Estimates, from a fitted model

Columns: ML-estimated energy gap [electron-volts]; ML-estimated bulk modulus K [GPa]; ML-estimated coefficient of linear thermal expansion [10⁻⁶/K]; ML-estimated characteristic Debye temperature [K]; ML-estimated volume per atom [Å³]
In₁.₉₇Sc₀.₀₃O₃ (indium scandium oxide) is 3.39 181 9 423 12.84
Cs₂GeS₃ is 3.29 16.1 27 145 33.8
Si₀.₂₉Ga₀.₇₁ is 0.78 68 14 337 19.27
Sr4NbGaO8 is 3.94 121 11 432 13.97
Cd₂Re₆Se₁₁ (cadmium rhenium selenide) is 1.03 42.2 10 172 22.4
In₇C₃N₃ is 0.84 115 9 334 15.55
Nd₃ZnGaS₇ (neodymium zinc gallium sulfide) is 2.79 66 11 292 22.0
Ga1.74Sb0.26Se0.06 is 0.73 55 15 249 22.1
Be3AlTlTe5 is 1.97 37.4 12 206 26.2
Ga₀.₉₃In₀.₀₇As₀.₁₃₄Sb₀.₈₆₆ is 0.62 58 6.7 270 28.0
Zn₆As₅ (zinc arsenide) is 0.91 65 13 283 20.0
Cu₂Na₂SnTe₄ (copper sodium tin telluride) (C2/m) is 0.72 26.9 24 164 27.4
Pb₂NiPt₂O₇ (lead nickel platinum oxide) is 1.40 135 10 280 12.97
RbTbH₄O₄ is 5.46 40.6 20 315 11.40
TiSi₀.₃Ge₀.₇Ru₂ is 0.21 247 8 502 13.60
Ce₃Ag₀.₇₈₅₇Cs₀.₀₂₄₃SnS₇ is 1.95 60 11 258 23.7
K₂WBr₆ (potassium tungsten bromide) is 1.53 14.3 32 127 31.2
MgW0.98Ru0.02O4 is 3.79 156 8 458 10.93
Li₀.₉Zn₀.₀₉Ge₁.₉₁In₀.₁N₃ is 3.56 136 6.3 609 11.47
La₀.₈Al₀.₂H₃ (lanthanum aluminum hydride) is 2.77 60 15 419 10.90
Ni(AsN2)2 is 2.17 75 10 397 12.92
Ba₃FeS₄Cl₀.₈₅I₀.₁₅ is 1.66 40.4 16 229 27.9
Te₀.₂₅Cl₀.₇₅ is 2.83 10.8 33 144 29.7
Ca₃Bi₂S₆ (calcium bismuth sulfide) (R3̄m) is 1.38 53 15 261 24.8